Estimates for ideal, clean interfaces

Pm-3m HfRu(111) on Im-3m Nb(110) by ML-r2SCAN+rVV10 -> work of separation W_sep 4.6 J/m²
tetragonal TiAl3(001) on a cubic ScB12(100) substrate by ML-r2SCAN+rVV10 -> work of separation W_sep 4.5 J/m²
Ce(111) on B-ended VB2(0001) (aluminium diboride structure) by ML-r2SCAN+rVV10 (remark: this method has passed no lab check, and failed one on pairs that react) -> work of separation W_sep 4.5 J/m²
cubic Ca(111) on a body-centered cubic V(110) substrate by ML-r2SCAN+rVV10 -> work of separation W_sep 2.2 J/m²
chalcopyrite CuInTe2(110) on a hexagonal CrSi2(10-10) substrate by ML-r2SCAN+rVV10 -> work of separation W_sep 1.8 J/m²
A15 Nb3Au(110) on a cubic AuZn(110) substrate by ML-r2SCAN+rVV10 -> work of separation W_sep 3.5 J/m²
hexagonal WC(11-20) on a tetragonal Ba2Nb5O9(001) substrate by ML-r2SCAN+rVV10 -> work of separation W_sep 2 J/m²
film of K(110) on CaO(001) by ML-r2SCAN+rVV10 (remark: this method failed a lab check: a work of adhesion's change between two substrates) -> work of separation W_sep 0.3 J/m²
cubic YIr2(110) on a cubic ZrRh3(110) substrate by ML-r2SCAN+rVV10 -> work of separation W_sep 5 J/m²
W(110) on Ta3N5(011) (pseudobrookite structure) by ML-r2SCAN+rVV10 (remark: this method failed its lab check) -> work of separation W_sep 2.6 J/m²
film of CuZn(110) on VN(001) by ML-r2SCAN+rVV10 (remark: this method has passed no lab check, and failed one on pairs that react) -> work of separation W_sep 1.5 J/m²
tetragonal WSi2(110) on an orthorhombic La2TiO5(001) substrate by ML-r2SCAN+rVV10 (remark: this method failed a lab check: work of separation) -> work of separation W_sep 1.7 J/m²
orthorhombic Pd3Te2(021) on an orthorhombic Cr3C2(001) substrate by ML-r2SCAN+rVV10 -> work of separation W_sep 2.9 J/m²
hexagonal MoN(11-20) on a hexagonal GaN(11-20) substrate by ML-r2SCAN+rVV10 (remark: this method failed a lab check: work of separation) -> work of separation W_sep 2.6 J/m²
Cmcm YGe(111) on I-42d CuAlTe2(103) by ML-r2SCAN+rVV10 (remark: this method failed a lab check: work of separation) -> work of separation W_sep 1.3 J/m²
trigonal Pd3P2S8(0001) on a hexagonal Sc2O2S(0001) substrate by ML-r2SCAN+rVV10 -> work of separation W_sep 0.2 J/m²